None of the values below was calculated or measured; each is a machine-learned estimate of what the named method would yield. Some random noise has been added.

The value we adopt for the ML-predicted DFT-HSE06 pairing energy (neutral pair from neutral constituents, energy cost of separating the pair) of a complex of an interstitial Ru atom and Si on the O site in baddeleyite (ZrO2) is 2.63 eV.
At the ML-predicted DFT-HSE06 level, the complex binding energy (neutral pair from neutral constituents, energy released on pairing) for the vacancy–Ti complex (V$_{S}$–Ti$_{W}$) in 2H-WS$_{2}$ (P6$_{3}$/mmc, No. 194) is 0.75 eV.
The ML-predicted DFT-HSE06 result for the binding energy (positive if they attract) (between neutral defects) of Ta_B–Mnᵢ in BN (F4̄3m) is 1.23 eV.
What does ML-predicted DFT-HSE06 give for the binding energy of the complex for neutral defects (positive if bound) of Al_Ca–Br_F in CaF2 (No. 225)? 1.1 eV.
Property: binding energy (positive if they attract) (between neutral defects); system: the Co–Sr complex (Co_Ga–Sr_Ga) in CuAu-I ordered As₂GaIn (P4̄m2, long-range-ordered alloy); ML-predicted DFT-HSE06 value: 0.5 eV.
For a system consisting of a defect pair of the Al interstitial and the Mn interstitial in copper oxide Cu2O (Pn-3m, #224), the ML-predicted DFT-HSE06 binding energy Eb (positive if bound) for neutral defects is 2.9 eV.
For the F–Ta complex (F<sub>O</sub>–Ta<sub>Hf</sub>) in HfZrO<sub>4</sub> (HZO) (Pc, an ordered alloy), the ML-predicted DFT-HSE06 binding energy for neutral defects (energy released on pairing) is 0.9 eV.
ML-predicted DFT-HSE06 puts the binding energy (positive if they attract) (between neutral defects) for a complex of a Cr substitutional on Cd and a Cd monovacancy (Cr_Cd–V_Cd) in cubic cadmium telluride at 1.5 eV.
The ML-predicted DFT-HSE06 binding energy (positive if they attract) (between neutral defects) for Sc substituting for Mg adjacent to a Cr interstitial (Sc_{Mg}–Cr_{i}) in B1 magnesium oxide is about 1.5 eV.
